Approximate values: calculated results with some random noise added.

We report the approximate HSE06 energy with respect to the main interfacial site when replacing Si in the silicon interior for Al substituting for Ge or Si at the Ge/Si(110) heterointerface (1.59×10¹⁴ cm⁻²) as 0.58 eV.
The energy difference ΔE (Ga site in the bulk-like region of GaAs minus main interfacial site) for Al in place of Ga or In at the interface of In0.25Ga0.75As on GaAs(001) (1.56×10¹⁴ per cm²), according to approximate HSE06, is 0.03 eV.
What does approximate r2SCAN give for the relative energy E_rel at the silicon site in the 1st atomic plane of Si₀.₇₅Ge₀.₂₅ (main interface site taken as zero) of a substitutional Tl impurity (Ge or Si site) at the Si₀.₇₅Ge₀.₂₅-on-Si(110) interface (1.19×10¹⁴ cm⁻²) (remark: the alloy is an ordered stand-in)? about -0.04 eV.
Approximate HSE06 puts the energy difference ΔE (Ga site in the bulk-like region of GaAs minus main interfacial site) for Be substituting for Ga or In at the In₀.₂₅Ga₀.₇₅As/GaAs(001) interface (1.56×10¹⁴ cm⁻²) at 0.1 eV.
Q: What is the approximate HSE06 relative energy E_rel at the nitrogen site in the 1st atomic plane of In₀.₂₅Ga₀.₇₅N (main interface site taken as zero) for the In₀.₂₅Ga₀.₇₅N/GaN(0001) heterostructure with an interfacial N atom replaced by Bi (2.85×10¹⁴ cm⁻²)? A: about -0.02 eV.
